Estimates, from a fitted model

Columns: ML-estimated Debye temperature [K]; ML-estimated thermal expansion coefficient α [10⁻⁶/K]; ML-estimated total thermal conductivity [W/(m K)]; ML-estimated rigidity modulus [GPa]; ML-estimated enthalpy of formation from the elements [eV/atom]
Pt₂ZrGe (I4/mmm), 225 11.1 5.9 49 -0.93
TlTaS₂ (P6₃/mmc), 162 11.9 7.0 24 -0.98
Zn2Ga2GeO7, 455 5.6 4.56 51 -2.06
HfLuTaTiZr, 206 7.8 14.1 40 -0.09
LaEuLiH₂O₂, 364 16.0 2.83 44 -2.11
Y₀.₈N₀.₂H₁.₉, 514 13.9 4.41 53 -0.78
Co₂Y₂GeO₇, 498 9.3 2.93 68 -2.60
Ti₀.₈₆Ta₀.₁₄, 305 8.4 14.4 42 0.00